Crystal & Symmetry & System & Functional & Remark & Result \\
\hline
(110)-oriented Mn$_{2}$AuIn surface & F$\bar{4}$3m, cubic & - & ML-r2SCAN & - & work function 4.40 eV \\
As$_{2}$O$_{2}$Se & R$\bar{3}$m, rhombohedral & - & ML-r2SCAN+rVV10 & without LO-TO splitting & highest zone-center phonon 661 cm-1 \\
amorphous Si55Te22Y15B8 oxide & - & - & ML-r2SCAN & a learned potential made the glass & static dielectric constant 7.9 \\
C$_{6}$H$_{8}$ClNO$_{3}$ & P2$_{1}$/c, monoclinic & - & ML-r2SCAN+rVV10 & - & electron effective mass 5.8 m_e \\
Nd$_{28}$C$_{2}$O$_{41}$ & P$\bar{3}$, trigonal & - & ML-HSE06 & 4f levels left out & estimated band gap 4.29 eV \\
strontium selenide (100) (Fm$\bar{3}$m)/boron arsenide (100) (F$\bar{4}$3m) heterojunction & - & - & ML-r2SCAN+rVV10 with HSE06 band edges & - & valence offset (film less substrate) -1.71 eV \\
(013)-oriented HfPdP surface & Pnma, orthorhombic & - & ML-PBEsol & - & surface energy 1.69 J/m2 \\
amorphous Ti59Ta41 oxynitride with 37% N & - & - & ML-r2SCAN+rVV10 & a learned potential made the glass & Young's modulus 143 GPa \\
MoNi$_{2}$Ru & C2/m, monoclinic & - & ML-r2SCAN & - & formation energy 0.00 eV/atom \\
(11$\bar{2}$1)-oriented NaThAgAs$_{2}$ surface & P3m1, trigonal & - & ML-r2SCAN+rVV10 & - & surface energy 0.83 J/m2 \\
Ho$_{3}$MnFeAs$_{7}$ & P2/m, monoclinic & neutral missing Mn atom (VMn), manganese-rich environment & ML-r2SCAN+rVV10 & - & formation energy 1.30 eV \\
(100)-oriented ScI$_{2}$ surface & I4/mmm, tetragonal & - & ML-r2SCAN+rVV10 & - & surface energy 0.21 J/m2 \\